According to ML-r²SCAN+rVV10 with HSE06 band edges, a film of orthorhombic Pd2B (010) on monoclinic ZrO2 (111) (remark: this method failed a lab check) has an n-SBH of 1.4 eV. At the ML-r²SCAN+rVV10 with HSE06 band edges level, a film of cubic YSb (100) on cubic C (110), fit 3 (remark: this method failed a lab check) shows an n-SBH of 4.1 eV. According to ML-r²SCAN+rVV10 with HSE06 band edges, Pnma TiSi(110) on P-3m1 SrMg2N2(10-11) (remark: this method failed a lab check) has an n-SBH of 1.1 eV. At the ML-r²SCAN+rVV10 with HSE06 band edges level, a film of cubic YB12 (100) on monoclinic Zn2V2O7 (021) (remark: this method failed a lab check) shows an n-SBH of 0.3 eV. At the ML-r²SCAN+rVV10 with HSE06 band edges level, a film of rhombohedral Pt3Te4 (0001) on cubic K2O (100) (remark: this method failed a lab check) shows an n-SBH of 2.5 eV. According to ML-r²SCAN+rVV10 with HSE06 band edges, a film of tetragonal CrO2 (100) on hexagonal MoS2 (0001) (remark: this method failed a lab check) has an n-SBH of 1.4 eV. According to ML-r²SCAN+rVV10 with HSE06 band edges, Fm-3m Ag(111) on Pnma SrCaSi(001) (remark: this method failed a lab check) has an n-SBH of 0.5 eV. At the ML-r²SCAN+rVV10 with HSE06 band edges level, a film of cubic YSb (100) on rhombohedral LiCoO2 (10-14), fit 2 (remark: this method failed a lab check) shows an n-SBH of 1.6 eV.